* PdS₂ [R3̄m]: ML-r2SCAN, quasi-harmonic to first order r²SCAN orientation-averaged coefficient of linear thermal expansion at 300 K 9 10⁻⁶/K
* ErZn3P3 [P63/mmc]: ML-r2SCAN+rVV10 orientation-averaged linear expansion coefficient α(300 K) 11 10⁻⁶/K
* SrMn₆Ge₆ [Cmmm]: ML-r2SCAN, quasi-harmonic to first order r²SCAN orientation-averaged coefficient of linear thermal expansion at 300 K 18 10⁻⁶/K
* Ni₃ZnAsGe₅ [Immm]: ML-r2SCAN, quasi-harmonic to first order r²SCAN orientation-averaged coefficient of linear thermal expansion at 300 K 15 10⁻⁶/K
* La₃NiAlS₇ [P6₃]: ML-r²SCAN orientation-averaged linear expansion coefficient α(300 K) 11 10⁻⁶/K
* Tm₃Zr₂Co₃Ge₅Ir₂ [Pnma]: ML-r2SCAN, quasi-harmonic to first order r²SCAN orientation-averaged coefficient of linear thermal expansion at 300 K 10 10⁻⁶/K
* Sr₆Li₆Co₂As₅P₅ [P1]: ML-r2SCAN+rVV10 orientation-averaged linear expansion coefficient α(300 K) 16 10⁻⁶/K
* Y₇TiW₄O₁₆ [P1̄]: ML-r2SCAN, quasi-harmonic to first order r²SCAN orientation-averaged coefficient of linear thermal expansion at 300 K 6 10⁻⁶/K
* MnMgSi [Pnma]: ML-r2SCAN, quasi-harmonic to first order r²SCAN orientation-averaged coefficient of linear thermal expansion at 300 K 15 10⁻⁶/K
* Ra₂AgScO₄ [P4/mmm]: ML-r2SCAN, quasi-harmonic to first order r²SCAN orientation-averaged coefficient of linear thermal expansion at 300 K 11 10⁻⁶/K
* Er₄PdTe₃ [Cmmm]: ML-r²SCAN orientation-averaged linear expansion coefficient α(300 K) 12 10⁻⁶/K
* CaZrSb₂ [R3m]: ML-r2SCAN+rVV10, quasi-harmonic to first order r²SCAN orientation-averaged coefficient of linear thermal expansion at 300 K 12 10⁻⁶/K
* Zn3PtGe6 [I4/mmm]: ML-r2SCAN, quasi-harmonic to first order r²SCAN orientation-averaged coefficient of linear thermal expansion at 300 K 15 10⁻⁶/K
* Be₆GeO₈ [P4̄2m]: ML-r²SCAN orientation-averaged linear expansion coefficient α(300 K) 5 10⁻⁶/K
* CrPdP [Pnma]: ML-r²SCAN orientation-averaged linear expansion coefficient α(300 K) 14 10⁻⁶/K
* Sr5Ag6Pt9Au10 [R3m]: ML-r2SCAN, quasi-harmonic to first order r²SCAN orientation-averaged coefficient of linear thermal expansion at 300 K 14 10⁻⁶/K
* Ag2HgSiS4 [I-42m]: ML-r²SCAN orientation-averaged linear expansion coefficient α(300 K) 7 10⁻⁶/K
* Ca₃TiO₅ [P4/nmm]: ML-r2SCAN, quasi-harmonic to first order r²SCAN orientation-averaged coefficient of linear thermal expansion at 300 K 11 10⁻⁶/K
* Ba₂SiHBrO₂ [P1̄]: ML-r2SCAN, quasi-harmonic to first order r²SCAN orientation-averaged coefficient of linear thermal expansion at 300 K 17 10⁻⁶/K
* Sr6Mn23In [Fm-3m]: ML-r2SCAN, quasi-harmonic to first order r²SCAN orientation-averaged coefficient of linear thermal expansion at 300 K 17 10⁻⁶/K
* V₄Co₇Ge₆ [P2₁/m]: ML-r²SCAN orientation-averaged linear expansion coefficient α(300 K) 11 10⁻⁶/K
* YHf₃Cu₄Ni₃O₁₄ [P2₁/c]: ML-r2SCAN+U orientation-averaged linear expansion coefficient α(300 K) 7 10⁻⁶/K
* V₄Si₂Ge₃Ir₃ [P6̄m2]: ML-r2SCAN, quasi-harmonic to first order r²SCAN orientation-averaged coefficient of linear thermal expansion at 300 K 8 10⁻⁶/K
* Cu₃Sb [Pmmn]: ML-r2SCAN, quasi-harmonic to first order r²SCAN orientation-averaged coefficient of linear thermal expansion at 300 K 24 10⁻⁶/K
* SrCaLu₂O₅ [P6₃mc]: ML-r²SCAN orientation-averaged linear expansion coefficient α(300 K) 10 10⁻⁶/K
* Hf₃Te₄ [P6₃/m]: ML-r²SCAN orientation-averaged linear expansion coefficient α(300 K) 10 10⁻⁶/K
* La6Mo3Se3N4 [P-6]: ML-r2SCAN, quasi-harmonic to first order r²SCAN orientation-averaged coefficient of linear thermal expansion at 300 K 9 10⁻⁶/K
* VCr₂ [Cmcm]: ML-r²SCAN orientation-averaged linear expansion coefficient α(300 K) 10 10⁻⁶/K
* YSi₃Mo₂₁Pd₂₈ [Immm]: ML-r²SCAN orientation-averaged linear expansion coefficient α(300 K) 9 10⁻⁶/K
* H2LaSb3O10 [P23]: ML-r2SCAN, quasi-harmonic to first order r²SCAN orientation-averaged coefficient of linear thermal expansion at 300 K 5 10⁻⁶/K
* Ca₆NiO₇ [R3̄]: ML-r2SCAN, quasi-harmonic to first order r²SCAN orientation-averaged coefficient of linear thermal expansion at 300 K 12 10⁻⁶/K
* ThScAu₂GaSn [P6₃/m]: ML-r2SCAN, quasi-harmonic to first order r²SCAN orientation-averaged coefficient of linear thermal expansion at 300 K 12 10⁻⁶/K